Estimated by a model fitted to DFT

| formula | theory | remark | work per unit area to separate the interface into two free surfaces [J m⁻²] |
|---|---|---|---|
| R-3m PdCoO2(01-12) on R-3m RbHoSe2(0001) | estimated r²SCAN+rVV10 | this method failed a lab check: work of separation | 0.37 |
| P6_3/m Nb3Se4(10-10) on a Pcca BiGaO3(001) substrate | estimated r²SCAN+rVV10 | this method failed a lab check: work of separation | 0.96 |
| P-43m Cu3TaS4(110) on I-42d CuAlS2(110) | estimated r²SCAN+rVV10 | - | 0.8 |
| P-6c2 BaTiSi3O9(0001) on a Fm-3m CaF2(111) substrate | estimated r²SCAN+rVV10 | - | 1.09 |
| Pm-3m FeNi3(100) on a P6/mmm TaB2(10-12) substrate | estimated r²SCAN+rVV10 | - | 4.11 |
| P63/mmc Dy(0001) on Pm-3m TaIr3(110) | estimated r²SCAN+rVV10 | - | 4.75 |
| Pm-3m NiAl(110) on a P6_3/mcm Zr5Si3(0001) substrate | estimated r²SCAN+rVV10 | - | 2.98 |
| Pm-3m MgAu(111) on a Pm-3m Cu3Au(111) substrate | estimated r²SCAN+rVV10 | - | 2.33 |
| Pnma SrHfO3(001) on a F-43m BeS(110) substrate | estimated r²SCAN+rVV10 | - | 1.84 |
| Fm-3m NiSi2(111) on a Fm-3m Th(111) substrate | estimated r²SCAN+rVV10 | - | 3.03 |
| Pm-3n W(110) on Pa-3 PdAs2(110) | estimated r²SCAN+rVV10 | - | 3.8 |
| P63/mmc Pt2B(0001) on Fddd Ag2SeO4(001) | estimated r²SCAN+rVV10 | this method failed a lab check: work of separation | 1.56 |
| Fm-3m MgS(100) on a P6_3/mmc SrCuAs(10-10) substrate | estimated r²SCAN+rVV10 | - | 0.66 |
| F-43m NbFeSb(100) on I-42m Cu2HgSiTe4(001) | estimated r²SCAN+rVV10 | - | 2.26 |
| Fm-3m HoS(100) on F-43m Li2AgSb(110) | estimated r²SCAN+rVV10 | this method failed a lab check: work of separation | 0.99 |
| Cmcm VB(111) on a Pm-3m YAg(100) substrate | estimated r²SCAN+rVV10 | - | 3.22 |
| C2/m Ni3Sn4(20-1) on P63/mmc Ti2GaC(0001) | estimated r²SCAN+rVV10 | - | 3.71 |
| Cmcm ScSi(111) on a Pm-3n Cr3Si(100) substrate | estimated r²SCAN+rVV10 | - | 3.49 |
| I4_1md TaAs(001) on an I-42d CaGeN2(001) substrate | estimated r²SCAN+rVV10 | this method failed a lab check: work of separation | 3.25 |
| Pnma TiB(101) on P42/mmc PtS(110) | estimated r²SCAN+rVV10 | this method failed a lab check: work of separation | 4.67 |
| P4/mmm FePt(001) on a P6_3/mmc Os(0001) substrate | estimated r²SCAN+rVV10 | - | 5.48 |
| Fm-3m Li2S(111) on a F-43m BN(110) substrate | estimated r²SCAN+rVV10 | - | 0.8 |
| P-6m2 ZrTe(10-10) on a Fm-3m YH2(111) substrate | estimated r²SCAN+rVV10 | - | 0.98 |
| P3_121 Se(10-10) on an I4/mmm Ca2ZnN2(110) substrate | estimated r²SCAN+rVV10 | - | 0.59 |